These calculated values have been blurred a little, so none is exact

Task: estimate the approximate HSE06 result for W incorporated on the Hf sublattice complexed with S incorporated on the O sublattice (W(Hf)–S(O)) in m-hafnium(IV) oxide (remark: some electrons of S_O–W_Hf(-3) may be the host's own; some electrons of W_Hf(-3) may be the host's own; a level of S_O–W_Hf may be missing).
Answer: binding energy (positive if they attract) (S_O(0) + W_Hf(-3) → S_O–W_Hf(-3)) 1.67 eV